Hg₅Se₂Te₃ [C2] by ML-r²SCAN+rVV10 => enthalpy of formation -0.2 eV atom⁻¹
Rh₈Sn₃Y₄Zn₃ [Pmc2₁] by ML-r²SCAN => enthalpy of formation -0.8 eV atom⁻¹
AgNi3P4O12 [Pc] by ML-r²SCAN+U+rVV10 => enthalpy of formation -1.9 eV atom⁻¹
Fe₂Ni₂Sc₃Zr₄ [Immm] by ML-r²SCAN => enthalpy of formation -0.1 eV atom⁻¹